| Formula | Functional | Remark | Result |
|---|---|---|---|
| β-AlGaO3/β-Al0.5In0.5GaO3 on β-Al0.5In0.25Ga1.25O3(001) | an ML model of a dielectric-dependent hybrid with spin–orbit coupling | this method failed a lab check | conduction band offset E_c(β-Al0.5In0.5GaO3) − E_c(β-AlGaO3) -0.9 eV |
| interface of NaTaO3 with YInO3 on SrTiO3(001) | an ML model of a dielectric-dependent hybrid with spin–orbit coupling | this method failed a lab check | conduction band offset E_c(YInO3) − E_c(NaTaO3) 1.0 eV |